Predictions of a model fitted to DFT for known or invented materials (not simulated directly):

When the NiTe2–1L-GaS interface is calculated with ML-r²SCAN+rVV10, the ideal work of separation (unrelaxed) is 0.24 J/m^2.
When the NiSi2(111)–1L-TiS3 interface is calculated with ML-r²SCAN+rVV10, the ideal work of separation (unrelaxed) is 0.62 J/m^2.
When the Y(10-10)–1L-PdS2 interface is calculated with ML-r²SCAN+rVV10, the ideal work of separation (unrelaxed) is 6.54 J/m^2.
We ran ML-r²SCAN+rVV10 on the NbN(100)–1L-arsenene interface and found that its ideal work of separation (unrelaxed) is 1.36 J/m^2.
When the Zn(10-10)–1L-BiOI interface is calculated with ML-r²SCAN+rVV10, the ideal work of separation (unrelaxed) is 0.30 J/m^2.
When monolayer HfSe2 on ZrSiSe is calculated with ML-r²SCAN+rVV10, the ideal work of separation (unrelaxed) is 0.26 J/m^2.
When the Sc(0001)–1L-PtTe2 interface is calculated with ML-r²SCAN+rVV10, the ideal work of separation (unrelaxed) is 2.25 J/m^2.
When monolayer Bi2Te3 on Pb(111) is calculated with ML-r²SCAN+rVV10, the ideal work of separation (unrelaxed) is 0.43 J/m^2.